Machine-learning estimates for known or invented materials (not simulated directly):

Q: What does ML-rev-vdW-DF2 give for the NiTe$_2$ (0001) surface (No. 164)?
A: The surface energy is 0.35 J/m².

Q: What does ML-r²SCAN+rVV10 give for the Pnnm bismuth oxysulfide (021)/P6$_3$/mmc Zr$_2$InN (0001) interface (remark: this method failed a lab check)?
A: The work of separation is 3.67 J/m².

Task: estimate the ML-r²SCAN+rVV10 result for a-Hf$_{0.79}$B$_{0.21}$O$_{1.895}$ (remark: a learned potential made the glass).
Answer: Young's modulus 135 GPa

Task: estimate the ML-r²SCAN result for W alloyed with Sb (T = 600 K).
Answer: free energy of segregation to grain boundaries -1.84 eV

Q: What does ML-r²SCAN with hybrid band edges give for the amorphous Ti$_{0.6}$La$_{0.4}$O$_{1.31}$N$_{0.33}$/silicon insulator-semiconductor interface (remark: a learned potential made the glass; this method failed a lab check)?
A: The electron barrier is 0.69 eV.

Task: estimate the ML-r²SCAN+U result for the KCuVF$_7$ (001) surface (No. 15) (from the bulk band edges).
Answer: ionization potential 6.73 eV

Task: estimate the ML-r²SCAN result for La2Eu2Be3Co18 (P63mc).
Answer: bulk modulus 119 GPa

Q: What does ML-HSE06 give for the Th$_2$N$_2$Te (01$\bar{1}$2) surface (No. 164) (from the bulk band edges)?
A: The ionization potential is 4.47 eV.

Q: What does ML-RPBE give for the Sc$_5$AuIn$_4$ (111) surface (No. 123)?
A: The adsorption energy of H by RPBE is -0.67 eV.

Q: What does ML-r²SCAN give for Cu2TaMg (Cm)?
A: The formation energy is 0.02 eV per atom.

Task: estimate the ML-r²SCAN result for a BaHf/amorphous silica gate stack (remark: a learned potential made the glass).
Answer: unrelaxed work of separation 2.57 J/m²

Q: What does ML-HSE06 give for the Zn$_9$B$_2$N$_8$ (100) surface (No. 198) (from the bulk band edges)?
A: The ionization potential is 5.00 eV.

Q: What does ML-HSE06 give for Sm$_3$Se$_2$S$_2$Br (No. 166) (remark: 4f levels left out)?
A: The estimated band gap is 2.81 eV.

Q: What does ML-r²SCAN give for Ba$_2$HgF$_6$ (No. 71)?
A: The mean electron effective mass is 0.79 electron masses.

Task: estimate the ML-r²SCAN with HSE06 band edges result for S vacancy in Fe4HgW2Se8S4 (P212121) (in the growth that favours it most) (remark: further charges may be stable).
Answer: formation energy with Fermi level in mid gap 1.67 eV

Q: What does ML-r²SCAN give for amorphous Mo69Hf31 oxide (remark: a learned potential made the glass)?
A: The static dielectric constant is 12.7.

Q: What does ML-r²SCAN give for Tl4GeTe2PbO15 (P-1)?
A: The electronic permittivity by r2SCAN is 5.61.

Task: estimate the ML-r²SCAN result for MnAu5Sb (P4/mmm).
Answer: estimated band gap 0.00 eV

Task: estimate the ML-r²SCAN result for Mn$_5$Si$_3$ (No. 193).
Answer: resistivity at 300 K 63 μΩ cm

Task: estimate the ML-r²SCAN result for MgTiCu4Zn2 (P2).
Answer: bulk modulus 123 GPa

Task: estimate the ML-r²SCAN+rVV10 with HSE06 band edges result for monolayer zirconium nitride chloride in contact with silver (111) (remark: this method failed a lab check).
Answer: electron barrier 0.12 eV

Task: estimate the ML-r²SCAN, quasi-harmonic to first order result for Co$_6$AsC$_2$N$_3$ (No. 160).
Answer: mean linear thermal expansion at 300 K by r2SCAN 7.9 10⁻⁶/K

Task: estimate the ML-r²SCAN+rVV10 and PBEsol+U result for Li$_3$Sc$_3$TiS$_8$ (No. 166).
Answer: static dielectric constant 33.2

Task: estimate the ML model of a learned potential result for amorphous Ge26Si18S29Se27.
Answer: density 3.16 g/cm³

Q: What does ML-r²SCAN give for Sc$_6$Ti$_4$AlCr$_3$Te$_{11}$ (No. 160)?
A: The bulk modulus is 64 GPa.

Task: estimate the ML-r²SCAN result for the ZrAu$_2$Al$_2$ (20$\bar{1}$) surface (No. 12).
Answer: work function 4.18 eV

Q: What does ML-HSE06 give for C$_{14}$H$_{22}$Cl$_4$N$_4$ (No. 2)?
A: The estimated band gap is 3.94 eV.

Q: What does ML-r²SCAN give for a neutral Se vacancy in Sc3SeO3 (I4132) (Se-rich)?
A: The formation energy is 4.15 eV.

Q: What does ML-r²SCAN give for Ca$_4$RhIn (No. 113)?
A: The plasma frequency is 2.33 eV.

Q: What does ML-r²SCAN give for Y$_2$ThGeN$_5$ (No. 36)?
A: The formation energy is -1.36 eV per atom.

Task: estimate the ML-r²SCAN with HSE06's shift result for a-Si$_{0.65}$Ca$_{0.23}$B$_{0.12}$O$_{1.71}$ (remark: a learned potential made the glass; this method failed a lab check).
Answer: estimated Tauc gap 6.85 eV

Q: What does ML-r²SCAN give for Al alloyed with Au (T = 900 K)?
A: The free energy of segregation to grain boundaries is -0.43 eV.